Estimates from a network trained on simulations for possibly hypothetical materials (not calculations).

When Hf$_2$Zr (space group Cmcm, no. 63) is calculated with ML-r2SCAN, the formation energy per atom is 0.00 eV per atom.
When In$_3$AsS$_6$ (space group I$\bar{4}$m2, no. 119) is calculated with ML-r2SCAN+rVV10, the formation energy per atom is -0.51 eV per atom.
We ran ML-r2SCAN on Fe$_{61}$Co$_{21}$B$_{18}$ metallic glass (remark: a learned potential made the glass) and found that its mass per unit volume is 7.63 g/cc.
When dilute-limit Fe incorporation in Zr (space group P6/mmm, no. 191) is calculated with ML-r2SCAN, the solution energy relative to the elemental solute is 0.96 eV.
We ran ML-HSE06 on a-S$_{34}$As$_{32}$Ge$_{21}$Si$_{13}$ (remark: a learned potential made the glass) and found that its estimated band gap E$_g$ excluding band-tail states is 2.07 eV.
We ran ML-r2SCAN+rVV10 on CuPtS2 (space group P42/m) and found that its B$_0$ is 119 GPa.
When ZnPd$_3$Si (space group Pm$\bar{3}$m, no. 221) is calculated with ML-r2SCAN, the ω$_p$ is 5.81 eV.
When NaTa$_{0.5}$Sb$_{0.5}$O$_3$/AgTa$_{0.25}$Nb$_{0.75}$O$_3$ on a (001) NdGaO$_3$ substrate is calculated with an ML model of a dielectric-dependent hybrid with spin–orbit coupling (remark: this method failed a lab check), the barrier height for holes going from NaTa$_{0.5}$Sb$_{0.5}$O$_3$ to AgTa$_{0.25}$Nb$_{0.75}$O$_3$ is -1.67 eV.